Surrogate-model predictions

ML-estimated r2SCAN+rVV10 gives a film of tetragonal FePt(100) on trigonal Si₃N₄(10-10) (remark: this method failed a lab check: work of separation) a work of separation of 2.7 J/m2.
ML-estimated r2SCAN+rVV10 predicts that a film of C40 TaGe₂(10-11) on hexagonal WN(0001) has a work of separation of 4.4 J/m2.
ML-estimated r2SCAN+rVV10 predicts that a film of orthorhombic Cu₂SnTe₃(010) on cubic ScNiBi(110) (remark: this method failed a lab check: work of separation) has a work of separation of 1.8 J/m2.
ML-estimated r2SCAN+rVV10 gives a film of orthorhombic Ru₅Si₃(010) on fcc Pd(100) a work of separation of 4.1 J/m2.